Estimates, from a fitted model

Columns: ML-estimated thermal conductivity λ [W/(m K)]; ML-estimated hardness H [HV]; ML-estimated bulk modulus B [GPa]
copper arsenide Cu₁₁As₃ (Amm2) = 17.9 275 103
Tl2C2O7 = 2.14 272 66
potassium silver sulfide KAg₃S₂ = 0.470 53 40.9
lanthanum indium antimonide LaIn₇Sb₈ = 1.53 262 53
KAlBi3O3F7 = 0.87 321 54
Cs₃Au₂I₆Cl₃ = 0.392 71 12.8
RbLu(WO₄)₂ = 2.71 483 108
Na3Sr3AlAs4 = 1.34 341 38.4
Gd₀.₂Y₀.₈FePO = 3.55 704 114
Hg2S3 = 0.84 101 25.8
Rb₂Nb₆SeO₁₉ = 1.80 589 92
TiSO = 4.63 420 90
yttrium vanadium oxide YVO₅ = 6.0 581 106
aluminum selenide Al₉Se₁₄ = 1.97 381 43.0
ErBiOs intermetallic = 2.47 387 119
Ge₀.₂Sn₀.₈ (Im3̄m) = 33.6 111 55